Machine-learning estimates, not calculations

| crystal | method | work of separation W_sep [J m⁻²] |
|---|---|---|
| cubic Ac (111) covered by hexagonal LaGa2 (10-11) | ML-estimated r2SCAN+rVV10 | 1.75 |
| orthorhombic GdGaO3 (001) covered by rhombohedral RbNdO2 (10-14) | ML-estimated r2SCAN+rVV10 | 1.22 |